Compound & Symmetry & Method & Remark & Result \\
\hline
P63/mmc Co(10-10) on P42/m PdS(110) & - & ML-r²SCAN+rVV10 & this method failed a lab check & work per unit area to separate the interface into two free surfaces 2.5 J/m² \\
Sr6YAl(BS3)6 & R-3 & ML-r²SCAN & - & shear elastic modulus 22 GPa \\
CdSiO3 & P21/c & ML-HSE06 & - & optical dielectric constant 3.0 \\
Fe$_2$B/Si(111) Schottky contact & - & ML-r²SCAN & - & interfacial energy 2.1 J/m² \\
Gd$_2$O$_3$(110)/ZnO(11$\bar{2}$0) & - & ML-r²SCAN+rVV10 with HSE06 band edges & 4f levels left out & band offset VBM(film) − VBM(substrate) -0.3 eV \\
Ce$_3$ScNi$_{10}$Ge$_8$ & #12 & ML-r²SCAN+rVV10 & - & bulk modulus B 134 GPa \\
Ir$_2$P/Ge(110) Schottky contact & - & ML-r²SCAN & - & interfacial energy 0.6 J/m² \\
Hf$_6$ScTi$_3$MnAs$_4$ & #65 & ML-r²SCAN & - & bulk modulus B 131 GPa \\
NiV$_5$Mo$_2$ & #139 & ML-r²SCAN & - & shear elastic modulus 81 GPa \\
Ag3Al2F9 & R-3c & ML-r²SCAN+rVV10 and HSE06 & - & optical dielectric constant 2.4 \\
BaAl$_2$O$_4$ & #162 & ML-r²SCANh & - & optical dielectric constant 2.8 \\
HfAgGe$_2$ & #129 & ML-r²SCAN & - & predicted band gap E$_g$ 0.0 eV \\
Al(NO$_3$)$_2$F & #63 & ML-r²SCAN+rVV10 & without LO-TO splitting & ω$_{max}$(Γ) 1694 cm^-1 \\
TiNi$_2$Ga/AlGaN$_2$(0001) Schottky contact & - & ML-r²SCAN with HSE06 band edges & this method failed a lab check & n-type SBH 1.4 eV \\
CeBrF$_3$ & #12 & ML-r²SCAN+rVV10 & - & average electron effective mass 24 m0 \\
ScPt/GaSb(110) Schottky contact & - & ML-r²SCAN & - & interfacial energy 0.4 J/m² \\
Hg$_{0.3125}$Cd$_{0.125}$Mg$_{0.5625}$S$_{0.4375}$Se$_{0.5625}$/GaSb$_{0.6875}$As$_{0.3125}$ heterostructure grown on InP(001) & - & ML-HSE06 with spin–orbit coupling & this method failed a lab check & band offset VBM(first layer) − VBM(second layer) -1.7 eV \\
Mg$_2$Si$_5$O$_{12}$ & #46 & ML-r²SCAN & - & average electron effective mass 0.5 m0 \\
KC2PO4N4H6 & Fdd2 & ML-r²SCAN+rVV10, quasi-harmonic to first order & - & mean linear thermal expansion coefficient at 300 K from r2SCAN 21 ppm/°C \\
HfRuSi$_3$(0 1 0) surface & #31 & ML-r²SCAN & - & surface formation energy 1.8 J/m² \\
amorphous Sb29Se56Te15 & - & ML-r²SCAN with HSE06's shift & a learned potential made the glass; this method failed a lab check & predicted Tauc band gap 1.0 eV \\
MgV$_2$O$_6$ & #60 & ML-r²SCAN & without LO-TO splitting & ω$_{max}$(Γ) 927 cm^-1 \\
Fe$_6$Sn$_2$P$_6$PbW$_3$(0 0 1) surface & #31 & ML-r²SCAN & - & surface formation energy 0.5 J/m² \\
NaLiMnSe$_2$(0001) surface & #156 & ML-r²SCAN+rVV10 & - & ionisation energy 3.4 eV \\